# Surrogate-model predictions

Compound	Symmetry	System	Theory	Result
CrWSi	Pnma, #62	-	ML-r²SCAN	ħω_p 2.25 eV
PtSi3P2	P1, #1	neutral platinum vacancy defect, Pt-rich	ML-r²SCAN	formation enthalpy 4.63 eV
RhO2 on O-terminated diamond(111)	-	-	ML-r²SCAN	interfacial energy -2.68 J m-2
As19Ga10Ge12Se59 glass	-	-	an ML model of a learned potential	dens. 4.31 g/cm^3
K2PdCl4	P4/mmm, #123	chlorine vacancy diffusion, ion charge: -1, path: the easiest	ML-HSE06 on a learned potential's paths	diffusion energy barrier 0.54 eV
MgRhGa2	P21/c, #14	-	ML-r²SCAN	predicted band gap 0.00 eV
La2BiSe	P63/mmc	(21-30) surface	ML-r²SCAN	specific surface energy 0.74 J m-2
thortveitite-type Sc2Si2O7(111)–Cr(110) interface	-	-	ML-r2SCAN+rVV10 with HSE06 band edges	electron Schottky barrier 1.83 eV